# Predictions of a model fitted to DFT for real and hypothetical materials (not first-principles results)

[ML-r2SCAN+rVV10] amorphous Te0.46In0.22Sn0.19Ti0.13O1.89 (remark: a learned potential made the glass): per-atom formation energy = -1.70 eV per atom
[ML-r2SCAN with HSE06 band edges] AlGaN2(000-1) contacted by Ni2P (remark: this method failed a lab check): electron barrier height = 1.68 eV
[ML-DFT (r2SCAN)] SrHgPbF6 (P321): E_form = -2.79 eV per atom
[ML-r2SCAN on a learned potential's paths] Cu2PdTe3 (copper palladium telluride) (P6_3/mmc), V(Pd) migration, path: the easiest: E_m = 1.03 eV